Surrogate-model predictions for real and hypothetical materials

Task: estimate the ML-DFT (r2SCAN) result for tetragonal YTi2Mn (P4/mmm, No. 123).
Answer: elastic constant C13 43 GPa